A fitted model's guesses for possibly hypothetical materials (not first-principles results)

We ran ML-r²SCAN on ZrAl3 on AlN(10-10) and found that its interface energy is 2.1 J/m^2.

When a-SiO2 with an Al3Ru metal gate is calculated with ML-r²SCAN (remark: a learned potential made the glass), the work of separation with slabs frozen at the interface geometry is 0.8 J/m^2.

When a Ta3Sn/O-terminated diamond(100) stack is calculated with ML-r2SCAN with HSE06 band edges (remark: this method failed a lab check), the electron injection barrier is 3.1 eV.

We ran ML-r²SCAN on a (111)-oriented ZnAuNi2 surface (P4/mmm, tetragonal) and found that its work function φ is 4.8 eV.

We ran ML-HSE on C21H28N2O6 (P1) and found that its estimated band gap is 4.2 eV.

We ran ML-HSE on Bi4V2O11 (P1, triclinic) and found that its high-frequency dielectric constant is 5.0.

We ran ML-r²SCAN on the neutral Vac_Sc defect in ScTi2W (P4/mmm, tetragonal) (Sc-rich regime) and found that its E_form is 2.2 eV.

We ran ML-r2SCAN+rVV10 on amorphous Mg–B–O (39.2 at.% Mg, 8.6 at.% B and 52.2 at.% O) (remark: a learned potential made the glass) and found that its Young's modulus is 116 GPa.

When Ti6Al2Tl2Ag9Pt (P-3m1, trigonal) is calculated with ML-r²SCAN, the Drude plasma energy ħΩ_p is 2.4 eV.

We ran ML-r²SCAN on Sr2AuZn3Ge4 (P-4m2, tetragonal) and found that its Drude plasma energy ħΩ_p is 4.7 eV.

We ran ML-r2SCAN and r2SCAN+rVV10 on ytterbium dichloride (YbCl2) (Pbca, orthorhombic) and found that its static relative permittivity is 8.

We ran ML-r²SCAN on Ba3Au2In (P4/mmm, tetragonal) and found that its Drude plasma energy ħΩ_p is 4.0 eV.

When BiSb5 (Cmc2_1, orthorhombic) is calculated with ML-HSE, the estimated band gap is 0.0 eV.

When Fr2K3ZrI9 (P-1, triclinic) is calculated with ML-HSE, the estimated band gap is 3.0 eV.

We ran ML-r2SCAN+rVV10 on NaBr(100) (Fm-3m) on a TeO2(110) (P4_12_12) substrate, coincidence cell 2 (remark: this method failed a lab check) and found that its work of separation is 0.3 J/m^2.

We ran ML-r2SCAN+U on CaCdMnH6 (C2/m, monoclinic) and found that its effective mass of holes is 5 m_0.

When Cu(111) (Fm-3m) on a Ni3S2(10-11) (R32) substrate is calculated with ML-r2SCAN+rVV10 (remark: this method failed a lab check), the work of separation is 2.0 J/m^2.

When amorphous B–Na–Pb–O (25.5 at.% B, 14.7 at.% Na, 7.1 at.% Pb and 52.7 at.% O) is calculated with ML-r²SCAN (remark: a learned potential made the glass), the DC dielectric constant is 8.

We ran ML-r2SCAN+rVV10 on the Mo(110)/LaScO3(100) interface (remark: this method failed a lab check) and found that its work of separation is 2.0 J/m^2.

When an YH2/6H-SiC(0001) stack is calculated with ML-r2SCAN with HSE06 band edges (remark: this method failed a lab check), the electron injection barrier is 0.7 eV.

When C12H16CuN2O8 (P-1, triclinic) is calculated with ML-r2SCAN+rVV10, the effective mass of holes is 19 m_0.

When C4H5CuN2S3 (P2_1/c, monoclinic) is calculated with ML-r2SCAN+rVV10, the incompressibility is 16 GPa.

When KRbCa2Ge2Se7 (P-1, triclinic) is calculated with ML-r2SCAN+rVV10, the effective mass of holes is 1.9 m_0.

When amorphous Zr–Si–Ta–Ti–O (9.2 at.% Zr, 9.2 at.% Si, 9.2 at.% Ta, 4.1 at.% Ti and 68.2 at.% O) is calculated with ML-r2SCAN+rVV10 (remark: a learned potential made the glass), the formation energy relative to the pure elements is -3.2 eV atom⁻¹.

When a-HfO2 with a crystalline Ru3Ta metal gate, with 7 O/nm² at the interface is calculated with ML-r²SCAN (remark: a learned potential made the glass; this method failed a lab check), the effective metal work function is 4.8 eV.

We ran ML-HSE on Y3AsS6 (Cmc2_1, orthorhombic) and found that its estimated band gap is 2.3 eV.

We ran ML-r²SCAN on a-Al2O3 with a largely disordered Ir3Zr metal gate (remark: a learned potential made the glass; this method failed a lab check) and found that its effective metal work function is 4.5 eV.

We ran ML-r2SCAN and r2SCAN+rVV10 on ZnInYSe4 (I-4) and found that its high-frequency dielectric constant is 6.5.

When WSi2N4 monolayer/Hf(10-10) is calculated with ML-r2SCAN+rVV10, the unrelaxed interfacial cleavage energy is 0.6 J/m^2.

When the CaZn2As2(0001) (P-3m1)/Lu2O3(110) (Ia-3) heterointerface is calculated with ML-r2SCAN+rVV10 with HSE06 band edges, the VBO (CaZn2As2 relative to Lu2O3) is 3.2 eV.

When a (101)-oriented LiMg4GaF12 surface (I4_1md, tetragonal) (from the bulk band edges) is calculated with ML-r²SCAN, the E_vac − E_VBM is 9.6 eV.

We ran ML-r2SCAN with HSE06's shift on amorphous Al–Pb–O (32.3 at.% Al, 9.6 at.% Pb and 58.1 at.% O) (remark: a learned potential made the glass; this method failed a lab check) and found that its estimated Tauc gap is 4.0 eV.